Estimates, from a fitted model

# ML-estimated energy gap [eV]
GaCuOSe | 1.6
Rb₂HgSnO₄ | 2.9
SnZr₀.₄₃Ti₀.₅₇S₃ (Pnma) | 1.0
KGaO3 | 4.0
AlSnAsSe | 1.0
Sr₀.₂La₂.₈O₄ | 5.3
Ca₂BaMoS₆ | 1.8
TlClO₂ | 3.0
RbCoSbAg₂Se₅ | 1.2
Mn₀.₁TeSn₀.₉ | 0.27
Ti₂Br₂H₆PbO₁₄ | 3.2
Al₂H₆C₃As₃O₉ | 4.7
Fe3BPO7 | 3.1
GaI₂.₇P₀.₃O₉ | 4.1
CaIr₀.₉Rh₀.₁O₃ | 0.23
BaGaBCl2O3 | 6.0
CdSb₂Sn | 0.09
LiFeSe₂ (P-3m1) | 0.59
Pb0.92Ba0.08Se | 0.36
SrSbO2N | 2.5
LiCoAs₂O₇ | 3.0
RbPSO₂ | 4.7
SmCo₀.₆Fe₀.₄O₂.₉₈₂ | 1.4
Cs0.62Rb0.38SnI3 (Pnma) | 1.6